Estimated by a model fitted to DFT

Formula & Space group & Case & Method & Result \\
\hline
HfO2 & Pca21 & La on Hf's site next to Nb on Hf's site & ML-estimated DFT-HSE06 & association energy for La$_\text{Hf}^{0}$ + Nb$_\text{Hf}^{+}$ -> (La$_\text{Hf}$-Nb$_\text{Hf}$)$^{+}$ (> 0 is attractive) 0.21 eV \\
α-quartz O$_2$Si & - & (Na$_\text{i}$ + K$_\text{i}$) complex & ML-predicted DFT-HSE06 & association energy for Fermi level at the conduction band minimum (> 0 is attractive) -0.07 eV \\
BN & F-43m & C on B's site next to interstitial vanadium (V, which isn't a vacancy) & ML-predicted DFT-HSE06 & association energy for C$_\text{B}^{+}$ + vanadium$_\text{i}^{2+}$ -> (C$_\text{B}$-vanadium$_\text{i}$)$^{3+}$ (> 0 is attractive) -0.93 eV \\
4H-SiC & P63mc & In on C's site next to a vacancy of C & surrogate DFT-HSE06 & association energy for In$_\text{C}^{-}$ + V$_\text{C}^{-}$ -> (In$_\text{C}$-V$_\text{C}$)$^{2-}$ (> 0 is attractive) 1.96 eV \\